Surrogate-model predictions

| Compound | Functional | Remark | Work of interfacial separation [J/m²] |
|---|---|---|---|
| MgPd(110) [Pm-3m] deposited on NbTe4(100) [P4/mcc] | estimated r2SCAN+rVV10 | - | 1.2 |
| CoPt(101) [P4/mmm] deposited on TiC(100) [Fm-3m] | estimated r2SCAN+rVV10 | - | 2.7 |
| P42/mnm Ti2N(111) on P-6m2 InSe(0001) | estimated r2SCAN+rVV10 | this method failed a lab check: work of separation | 2.1 |
| CuMnAs(001) [P4/nmm] deposited on InGaN2(010) [Pmc21] [wurtzite (10-10)] | estimated r2SCAN+rVV10 | this method failed a lab check: work of separation | 2.3 |
| W2B(101) [I4/mcm] deposited on CoSi2(110) [Fm-3m] | estimated r2SCAN+rVV10 | - | 4.4 |
| Fm-3m Pt(100) on P3221 SiO2(01-11) | estimated r2SCAN+rVV10 | this method failed a lab check: work of separation | 1.4 |
| NiSb(0001) [P63/mmc] deposited on InTaO4(110) [P2/c] | estimated r2SCAN+rVV10 | this method failed a lab check: work of separation | 1.7 |
| Cu2MgSiS4(010) [Pmn21] deposited on BaSiO3(001) [P212121] | estimated r2SCAN+rVV10 | - | 0.4 |